Surrogate-model predictions

| compound | symmetry | system | method | remark | result |
|---|---|---|---|---|---|
| HfO2 | Pca2_1 | Be-F pair (Be_Hf–F_O) | ML-HSE06 | shallow levels aren't counted | (+/2+) charge transition level above the VBM 0.71 eV |
| 4H-SiC | P63mc | Au on Si's site next to B on C's site | ML-HSE06 | shallow levels aren't counted | (0/+) charge transition level above the VBM 0.01 eV |